Surrogate-model predictions

## α-aluminium oxide, potassium–germanium defect pair (K_i–Ge_Al)
ML-predicted HSE06 results
pairing energy (positive means attraction) for neutral pair from neutral constituents: 3.67 eV

## cubic aluminium arsenide, oxygen–indium defect pair (OAs–InAl)
surrogate HSE06 results
pairing energy (positive means attraction) for In_Al^× + O_As^• → (In_Al–O_As)^•: 0.43 eV

## InGaZnO4 [P2/m], Ga on Zn's site next to La on In's site, an ordered alloy
estimated HSE06 results
pairing energy (positive means attraction) for p-type limit, E_F = E_v: -0.1 eV

## zinc-blende cadmium(II) telluride, hydrogen–zinc defect pair (H_i–Zn_Cd)
surrogate HSE06 results
pairing energy (positive means attraction) for p-type limit, E_F = E_v: 0.24 eV